Surrogate-model predictions for possibly hypothetical materials:

[ML-r²SCAN] Mg2AlGa (space group P21): ΔHf = -0.04 eV per atom
[ML-r2SCAN+rVV10] U(PO4)H2 (space group Pmmn, No. 59): ΔHf = -2.25 eV per atom
[ML-r2SCAN+rVV10] KTl7Bi8Se16 (space group Cmmm, No. 65): ΔHf = -0.52 eV per atom
[ML-r2SCAN+rVV10] Cu3MoSe5 (space group P-1, No. 2): ΔHf = -0.31 eV per atom
[ML-r²SCAN] Zr2RhCo4SnSb2 (space group P-6m2, No. 187): ΔHf = -0.35 eV per atom
[ML-r²SCAN] AlIr2Sn2 (space group Pmmn): ΔHf = -0.49 eV per atom
[ML-r²SCAN] NpSn3B10O21 (space group P3121, No. 152): ΔHf = -2.45 eV per atom
[ML-r²SCAN] Sc4AlCd4Ni9Hg2 (space group P4mm): ΔHf = -0.31 eV per atom
[ML-r²SCAN] Ba2NF (space group R3m, No. 160): ΔHf = -1.93 eV per atom
[ML-r2SCAN+rVV10] TlVO2F2 (space group P-1, No. 2): ΔHf = -2.48 eV per atom
[ML-r²SCAN] AgLa(SO4)2 (space group C2/m): ΔHf = -1.94 eV per atom
[ML-r2SCAN+U+rVV10] CaVF7 (space group I4mm, No. 107): ΔHf = -3.25 eV per atom
[ML-r2SCAN+rVV10] K2CeBr6 (space group P21/c, No. 14): ΔHf = -1.90 eV per atom
[ML-r2SCAN+rVV10] NiZrS3 (space group Pnma, No. 62): ΔHf = -1.22 eV per atom
[ML-r²SCAN] BaLaPd2 (space group Amm2, No. 38): ΔHf = -0.69 eV per atom
[ML-r²SCAN] K2GdIrO6 (space group Fm-3m, No. 225): ΔHf = -1.85 eV per atom